# Estimates from a network trained on simulations for possibly hypothetical materials (not calculations)

IrO2 in Pbca, #61, Tb atom occupying an Ir lattice site by ML-r2SCAN with HSE06 band edges (remark: further charges may be stable; 4f levels left out) => (1+/0) level relative to the valence band maximum 0.47 eV